Neural-network predictions for real and hypothetical materials (not first-principles results)

Calculations on NiSi3 deposited on HfO2, with 4.5 interfacial O atoms per nm² with ML-DFT-r2SCAN (remark: a learned potential made the glass) yield an unrelaxed work of separation of 3.18 J/m2. With ML-DFT-r2SCAN, we obtain for PtRe deposited on ZrO2 (remark: a learned potential made the glass) an unrelaxed work of separation of 2.05 J/m2. Calculations on Mg3Ir deposited on ZrO2 with ML-DFT-r2SCAN (remark: a learned potential made the glass) yield an unrelaxed work of separation of 2.07 J/m2. With ML-DFT-r2SCAN, we obtain for crystalline ReRu deposited on Al2O3, with 2 interfacial O atoms per nm² (remark: a learned potential made the glass) an unrelaxed work of separation of 1.52 J/m2. With ML-DFT-r2SCAN, we obtain for AlSi3 deposited on SiO2 (remark: a learned potential made the glass) an unrelaxed work of separation of 1.11 J/m2. With ML-DFT-r2SCAN, we obtain for Sn on amorphous HfSiO4 (remark: a learned potential made the glass) an unrelaxed work of separation of 0.26 J/m2. With ML-DFT-r2SCAN, we obtain for Zn3Cu deposited on Al2O3 (remark: a learned potential made the glass) an unrelaxed work of separation of 0.75 J/m2. With ML-DFT-r2SCAN, we obtain for crystalline Hf3TiN4 on amorphous Al2O3 with 7 O/nm² between them (remark: a learned potential made the glass) an unrelaxed work of separation of 4.54 J/m2. With ML-DFT-r2SCAN, we obtain for crystalline VWN2 deposited on ZrO2, with 4.5 interfacial O atoms per nm² (remark: a learned potential made the glass) an unrelaxed work of separation of 3.95 J/m2. Calculations on Ta3Sr on amorphous Al2O3 with ML-DFT-r2SCAN (remark: a learned potential made the glass) yield an unrelaxed work of separation of 2.12 J/m2. With ML-DFT-r2SCAN, we obtain for Pt3Co on amorphous HfO2 (remark: a learned potential made the glass) an unrelaxed work of separation of 1.67 J/m2. With ML-DFT-r2SCAN, we obtain for Hf3Tl deposited on SiO2 (remark: a learned potential made the glass) an unrelaxed work of separation of 1.31 J/m2. With ML-DFT-r2SCAN, we obtain for Os3Pt deposited on Al2O3 (remark: a learned potential made the glass) an unrelaxed work of separation of 1.52 J/m2. With ML-DFT-r2SCAN, we obtain for Ni3Pt deposited on Al2O3 (remark: a learned potential made the glass) an unrelaxed work of separation of 1.54 J/m2. With ML-DFT-r2SCAN, we obtain for AlHf deposited on HfO2, with 4.5 interfacial O atoms per nm² (remark: a learned potential made the glass) an unrelaxed work of separation of 3.20 J/m2. Calculations on crystalline Nb3ZrN4 deposited on ZrO2 with ML-DFT-r2SCAN (remark: a learned potential made the glass) yield an unrelaxed work of separation of 2.32 J/m2. Calculations on MgSi on amorphous HfO2 with ML-DFT-r2SCAN (remark: a learned potential made the glass) yield an unrelaxed work of separation of 2.44 J/m2. Calculations on crystalline Nb3YN4 deposited on HfO2, with 4.5 interfacial O atoms per nm² with ML-DFT-r2SCAN (remark: a learned potential made the glass) yield an unrelaxed work of separation of 4.55 J/m2. Calculations on largely disordered Mg3Cu deposited on ZrO2, with 2 interfacial O atoms per nm² with ML-DFT-r2SCAN (remark: a learned potential made the glass) yield an unrelaxed work of separation of 3.19 J/m2. Calculations on Ta3Re deposited on HfO2, with 2 interfacial O atoms per nm² with ML-DFT-r2SCAN (remark: a learned potential made the glass) yield an unrelaxed work of separation of 3.51 J/m2. With ML-DFT-r2SCAN, we obtain for Al3Rh deposited on HfO2 (remark: a learned potential made the glass) an unrelaxed work of separation of 2.03 J/m2. With ML-DFT-r2SCAN, we obtain for InY deposited on SiO2 (remark: a learned potential made the glass) an unrelaxed work of separation of 1.78 J/m2. With ML-DFT-r2SCAN, we obtain for CdPb deposited on Al2O3 (remark: a learned potential made the glass) an unrelaxed work of separation of 0.32 J/m2. With ML-DFT-r2SCAN, we obtain for HfRh deposited on SiO2 (remark: a learned potential made the glass) an unrelaxed work of separation of 2.16 J/m2.